Estimates, from a fitted model

# ML-estimated bandgap [eV]; ML-estimated Debye temperature θ_D [kelvin]; ML-estimated average atomic volume [Å³]
Al0.92In0.08P (space group P63mc) is 2.5, 490, 20.9
Nb$_2$BaCs$_2$Se$_{11}$S$_3$ is 1.6, 170, 29.3
Na9In13S24 is 2.7, 260, 21.9
SbPPd is 0.40, 310, 19.70
CsGa(GeSe3)2 is 2.3, 180, 29.2
Ta0.5Nb1.5Zn3Te8 is 0.79, 180, 29.4
Ca2NbAuO6 (space group I4/m) is 2.4, 400, 12.58
In$_{0.86}$Ni$_{0.14}$TaO$_4$ is 4.4, 440, 11.85